Approximate values: calculated results with some random noise added.

Property: ε(-/0) − E$_v$; system: the F$_{i}$–Ge$_{Zr}$ center in monoclinic ZrO$_2$ (remark: Ge_Zr–F_i can rearrange into a lower defect); approximate DFT-HSE06 value: about 1.2 eV.
As for the H$_{i}$–N$_{O}$ center in cubic Y$_2$O$_3$ (remark: the host may rearrange around N_O–H_i(+5); N_O–H_i(+5) may not be converged), the ε(4+/5+) − E$_v$ with approximate DFT-r2SCAN comes out at about -0.02 eV.
Question: For the Zr$_{Al}$–Ca$_{Al}$ center in corundum (Al$_2$O$_3$), what is the ε(-/0) − E$_v$ in approximate PBE0? Answer: 7.18 eV.
Evaluating the ε(3-/2-) − E$_v$ for the H$_{i}$–V$_{Ge}$ center in tetragonal GeO$_2$ (remark: v_Ge–H_i can rearrange into a lower defect) with approximate DFT-r2SCAN gives 1.25 eV.
